| Crystal | Space group | Case | Theory | Remark | Result |
|---|---|---|---|---|---|
| Fe3AgBa2F12 | No. 7 | - | ML-r2SCAN+U | without LO-TO splitting | maximum zone-center phonon frequency (no LO-TO splitting) 524 cm⁻¹ |
| Si2ReAl3 (11-22) | No. 194 | - | ML-r2SCAN+rVV10 | - | vacuum work function 4.41 eV |
| amorphous Si50Li47Ge3 oxide | - | - | ML-r2SCAN+rVV10 | a learned potential made the glass | E_form -2.75 eV/atom |
| Zn0.625Mg0.375Se0.3125Te0.6875/CdSe heterojunction (substrate: InP(001)) | - | - | ML-HSE06 + SOC | this method failed a lab check | conduction band discontinuity ΔEc (positive if higher in CdSe) -1.26 eV |
| In6Zr2Te3S8 | No. 99 | - | ML-r2SCAN+rVV10 | - | effective mass of a hole (m*h) 1.07 m0 |
| Sr11In2Si10 | C2/m | In and Sr on each other's sites, charge: 0 | ML-r²SCAN | - | formation energy of a close antisite pair 1.70 eV |
| MnSrBaSe3 | No. 11 | - | ML-r2SCAN+rVV10 | - | effective mass of a hole (m*h) 3.5 m0 |
| WN(0001) [P-6m2]/InN(10-10) [P63mc] interface | - | - | ML-r2SCAN+rVV10 | this method failed a lab check | work of separation 3.78 J m-2 |
| AgLiBaTe2 | No. 7 | - | ML-r2SCAN+rVV10 | - | me* 0.45 m0 |
| bilayer CaTiSe3 | - | - | ML-r2SCAN+rVV10 | this method failed a lab check | work of separation 0.329 J m-2 |
| Hf-Si-Al-O-N glass (cation ratio Hf:Si:Al = 38:33:29, N/(N+O) = 0.13) | - | - | ML-r2SCAN+rVV10 | a learned potential made the glass | Young's modulus (Y) 130 GPa |
| PdIr2Nb3 | No. 123 | (Ir_Nb + Nb_Ir) defect complex, charge: 0 | ML-r2SCAN+rVV10 | - | formation energy of a close antisite pair 1.03 eV |